These calculated values have been blurred a little, so none is exact

orthorhombic Si2N2O, B at a site normally held by Si immediately neighbouring the B_Si substitutional defect; approximate HSE06 (remark: the host may rearrange around B_Si–B_Si(0)); E(0/-1) − E_VBM 2.15 eV
hafnon, HfSiO4, N_O-Y_Hf pair; approximate HSE06; binding energy (positive if they attract) (N_O(-1) + Y_Hf(-1) → N_O–Y_Hf(-2)) -0.81 eV
rock-salt MgO, Ga_Mg-Li_Mg complex; approximate HSE06; energy gain upon Ga_Mg(+1) + Li_Mg(0) → Ga_Mg–Li_Mg(+1) 0.35 eV
monoclinic HfO2, complex of an extra, interstitial N atom and an extra, interstitial N atom; approximate HSE06 (remark: N_i can rearrange into a lower defect); defect-pair binding energy for N_i(-1) + N_i(-1) → N_i–N_i(-2) 0.88 eV
wurtzite AlN in P63mc, first-neighbour pair formed by B on the Al sublattice and one Y atom in place of a host Al atom; approximate HSE06; binding energy at E_F = the conduction band's bottom 0.5 eV
quartz-type GeO2, empty O lattice site adjacent to Si occupying one Ge site; approximate HSE06; binding energy (Fermi level at the conduction band's bottom) -0.77 eV
c-Si, Au in place of one Si atom; approximate HSE06 (remark: at or just beyond a band edge in HSE06); +2/+1 ionization level above the VBM -0.45 eV
β-Si3N4, complex of a single Ge atom replacing Si and the N monovacancy at nearest-neighbour separation; approximate HSE06; binding energy at E_F = the conduction band's bottom -0.02 eV
InGaZnO4 in P2/m, N on O's site next to W on In's site, an ordered alloy; approximate HSE06 (remark: N_O–W_In(+7) has rearranged away from the named sites; N_O–W_In(+7) may not be converged; N_O(+4) may not be converged; W_In(+3) may not be converged); energy lowering upon pairing, N_O(+4) + W_In(+3) → N_O–W_In(+7) -2.56 eV
Ga2O3, -3 state of Y on the Ga site paired with a Ga vacancy, β-phase; approximate HSE06 (remark: r2SCAN's barrier changed by +0.34 eV from the smaller supercell to the larger, so it may not be converged in the cell's size; In r2SCAN a form with the empty site further from the guest, or the host further rearranged, lies up to 0.2 eV below the lowest compact form); migration enthalpy (along [0 1 0]) 2.3 eV
cubic Sc2O3 in Ia-3, nearest-neighbor pair of zirconium substituting for scandium and a N_O substitution; approximate HSE06 (remark: N_O–Zr_Sc(+5) has rearranged away from the named sites; N_O–Zr_Sc(+5) may not be converged); transition level for +5/+3 relative to the VBM 0.68 eV
hexagonal La2O3, Al on La's site next to a vacancy of La; approximate HSE06 (remark: the host may rearrange around Al_La–v_La(0); Al_La–v_La can rearrange into a lower defect; the host may rearrange around v_La(0)); binding energy of the neutral pair 0.57 eV
cuprite Cu2O, Pt(i) carrying total charge 0; approximate r2SCAN (remark: The lowest form's or the saddle's largest moves, in the smaller cell and then in HSE06, add up to over 0.8 Å, so HSE06's value is less sure); diffusion barrier (in all three dimensions) 0.57 eV
TiO2 in I41/amd, interstitial Sb atoms carrying total charge +5, anatase; approximate r2SCAN (remark: In r2SCAN a form with the displaced host atom further from the guest, or the host further rearranged, lies up to 0.4 eV below the lowest compact form); migration energy (in all three dimensions) 2.02 eV
4H-SiC in P63mc, vanadium (V, which isn't a vacancy) on Si's site next to a vacancy of C; approximate hybrid DFT (HSE06); complex binding energy (vanadium_Si (q = -1) + Vac_C (q = -1) ⇌ (vanadium_Si–Vac_C) (q = -2), positive if bound) 2.44 eV
C in Fd-3m, Mn interstitial [+1], diamond-cubic; approximate r2SCAN; activation energy for migration (in all three dimensions) 2.41 eV
wurtzite GaN, Sc on Ga's site next to a vacancy of Ga; approximate HSE06 (remark: Sc_Ga–v_Ga can rearrange into a lower defect); transition level for -2/-3 relative to the VBM 2.49 eV
diamond-cubic Ge in Fd-3m, In occupying one Ge site immediately neighbouring an extra O atom between lattice sites; approximate HSE06; binding energy (positive if they attract) (Fermi level at the valence band's top) 0.07 eV
Nb, Pd_Nb with a neighbouring V_Nb, bcc; approximate r2SCAN; long-range migration barrier (in all three dimensions) 1.48 eV
Hf0.5Zr0.5O2 in hafnia's polar orthorhombic form, with Hf and Zr in alternate (001) planes, complex of substitutional La on the Hf site and the H_i defect at nearest-neighbour separation; approximate HSE06; binding energy evaluated at the conduction band's bottom 0.4 eV
α-quartz SiO2 in P3221, complex of a C atom occupying a Si site and an O_i interstitial; approximate HSE06; binding energy in the neutral charge state 1.37 eV
h-BN, N on the B sublattice paired with a single C atom replacing B at nearest-neighbour distance; approximate HSE06; (+1/0) level measured from the valence band maximum 2.9 eV
theta-Al2O3, Mg_Al-V_Al complex; approximate HSE06 (remark: Mg_Al–v_Al(-4) may not be converged; Mg_Al–v_Al can rearrange into a lower defect; v_Al(-3) may not be converged); association energy for Mg_Al(-1) + v_Al(-3) → Mg_Al–v_Al(-4) -0.96 eV
zinc-blende GaSb in F-43m, H at an interstitial site next to the Sb vacancy; approximate HSE06 (remark: v_Sb–H_i can rearrange into a lower defect); ε(+2/0) measured down from the conduction band edge 1.09 eV
litharge-type SnO, potassium replacing a tin atom beside fluorine in place of one oxygen atom; approximate HSE06; fixed-charge binding energy (q = 0) 0.7 eV
monoclinic ZrO2, Ca on Zr's site next to Sr on Zr's site; approximate HSE06 (remark: the host may rearrange around Ca_Zr–Sr_Zr(-2); the host may rearrange around Sr_Zr(0)); binding energy (attraction positive) for Ca_Zr(-2) + Sr_Zr(0) → Ca_Zr–Sr_Zr(-2) 0.76 eV
bixbyite In2O3 in Ia-3, Hf on In's site next to W on In's site; approximate HSE06 (remark: Hf_In–W_In(+4) may not be converged); binding energy with the Fermi level at the host's own trapped hole's level -1.18 eV
Ta, Au_Ta + V_Ta complex, bcc; approximate r2SCAN; migration barrier (in all three dimensions) 1.43 eV
zinc-blende ZnSe in F-43m, vacancy of Se next to a vacancy of Zn; approximate HSE06; binding energy with pair and constituents neutral 2.75 eV
WS2 in P63/mmc, Sb on interstitial sites carrying total charge 0, bulk 2H, unpaired electrons: 1; approximate r2SCAN (remark: r2SCAN's barrier changed by -0.34 eV from the smaller supercell to the larger, so it may not be converged in the cell's size); rate-limiting migration barrier (within the (0 0 1) plane) 0.49 eV
zinc-blende InP, complex of C at a P site and Zn at an In site; approximate HSE06; binding energy of the complex formed via C_P(-1) + Zn_In(-1) + h⁺ → C_P–Zn_In(-1) -0.27 eV
wurtzite ZnO, F on O's site next to Si on Zn's site; approximate HSE06 (remark: F_O–Si_Zn(+1) has rearranged away from the named sites; at or just beyond a band edge in HSE06); E_C − ε(+3/+1) 0.11 eV